Values estimated by a neural network for real and hypothetical materials (not first-principles results).

Calculations on Ni2SO4 [I4/m, No. 87] with ML-DFT (r2SCAN) yield a static k value of 7.6.